Formula & Space group & Method & Remark & Result \\
\hline
V8Si5Sn12 & P-43m & ML-r2SCAN & - & predicted bandgap 0.00 eV \\
a-TaZnMgO$_{x}$N$_{y}$ (Ta:Zn:Mg = 63:19:18, O:N = 93:7) & - & ML-r2SCAN+rVV10 & a learned potential made the glass & energy of formation -2.74 eV per atom \\